Crystal; Symmetry; Case; Theory; Remark; Result
amorphous Sb49Ge4Te47; -; -; ML-r²SCAN+rVV10; a learned potential made the glass; density ρ 5.92 g/cc
CdAlBiTe; R3m; -; ML-HSE06; -; static dielectric constant 12.9
Rb2BeF4; P21/c; -; ML-r²SCAN; without LO-TO splitting; maximum zone-center phonon frequency (no LO-TO splitting) 859 1/cm
indium(101)/magnesium titanate (0001) stack; -; -; ML-r²SCAN+rVV10 with HSE06 band edges; -; n-type Schottky barrier height 1.50 eV
R-3m lithium cobalt oxide (10-14)/Pnma strontium indate (001); -; -; ML-r²SCAN+rVV10; this method failed a lab check; work of separation per unit area 1.53 J/m^2
Ag2HgGeS4; I-42m; -; ML-r²SCAN+rVV10; -; static dielectric constant 13.2
KMnAlO4; Pmmn; -; ML-r²SCAN; -; bulk modulus B 88 GPa
ZnxCd1−xSe (x = 0.375)/Zn0.625Cd0.3125Mg0.0625Se heterojunction (substrate: InP(001)); -; -; ML-HSE06 + spin-orbit coupling; this method failed a lab check; valence band offset of Zn0.375Cd0.625Se with respect to Zn0.625Cd0.3125Mg0.0625Se 0.03 eV
MgRh2SbC; P4/mmm; -; ML-r²SCAN; -; bulk modulus B 159 GPa
Ru2ZnSi2; P4/mbm; -; ML-r²SCAN; -; ΔHf -0.43 eV per atom
Ba2MgWO6; I4/m; neutral O vacancy defect (v(O)), oxygen-rich environment; ML-r²SCAN; -; formation energy 6.25 eV
InxGa1−xSb (x = 0.1875)/InxAl1−xAs (x = 0.0625) heterojunction (substrate: Al0.0625Ga0.9375Sb(110)); -; -; ML-HSE06 + spin-orbit coupling; this method failed a lab check; valence band offset of In0.1875Ga0.8125Sb with respect to In0.0625Al0.9375As 0.93 eV
Li3Ni2Al3O8; C2/m; -; ML-r²SCAN+U; -; estimated band-gap energy 4.16 eV
AgGa(SO3)2; Pnma; -; ML-r²SCAN; -; electron band mass 0.75 m_e
BaCaFe2O4; Pban; -; ML-HSE06; -; estimated band-gap energy 2.39 eV
Ca2LuO2(AsO4); Cmc2_1; Lu–Ca exchange defect, charge: 0; ML-r²SCAN; -; close anti-site pair energy 0.82 eV